A neutral O vacancy in CaMg3Zn4O8 in P1 (in the oxygen-rich limit) was studied in ML-r2SCAN, where its defect formation enthalpy ΔHf equals 4.8 eV.
A neutral Nd vacancy in Nd3MgZrAlSe9 in P1 (in the neodymium-rich limit) was studied in ML-r²SCAN+rVV10, where its defect formation enthalpy ΔHf equals 7.6 eV.
Within ML-r²SCAN+U, a neutral O vacancy in K2Li3FeO4 in P2_1/c (in the oxygen-rich limit) is found to have a defect formation enthalpy ΔHf of 5.2 eV.
A neutral Cu vacancy in CuLaOSe in P4/nmm (in the copper-rich limit) was studied in ML-r2SCAN, where its defect formation enthalpy ΔHf equals 0.0 eV.